Surrogate-model predictions

We ran ML-estimated HSE on the V_Hf-V_Hf associate in monoclinic hafnium oxide and found that its pairing energy for Fermi level at the host's own trapped hole's level (isolated defects minus complex) is -0.17 eV.